# Surrogate-model predictions for possibly hypothetical materials (not first-principles results)

monoclinic Co9Sn3O4 [#15], (111)-oriented surface; ML-PBEsol; surface energy γ: 1.17 J/m^2
orthorhombic MoF2 [#61]; ML-r2SCAN+U; compression modulus: 40.0 GPa
monoclinic Cu2Ga2Te3Se [#5], T = 300 K; ML-r2SCAN+rVV10; monoisotopic lattice thermal conductivity: 9.8 W m-1 K-1
amorphous Si79Ta21 oxynitride with 36% N; an ML model of a learned potential; density: 3.83 g/cm³
tetragonal ZrTaSn3 [#107], tantalum–tin anti-site defect pair, charge: 0; ML-r²SCAN; antisite pair formation energy (nearby sites): 2.22 eV
monoclinic Cs3Tl2Ge5Sb3Te13 [#5], Sb monovacancy (VSb), growth conditions most conducive to defect formation; ML-r2SCAN+rVV10 with HSE06 band edges (remark: further charges may be stable); defect formation enthalpy with the Fermi energy at midgap: 0.68 eV
kagome-staircase Ni3V2O8; ML-r2SCAN+U (remark: without LO-TO splitting); highest Γ-point phonon frequency: 888 1/cm
triclinic C26H38N6S2 [#1]; ML-r2SCAN and r2SCAN+rVV10; εs: 3.79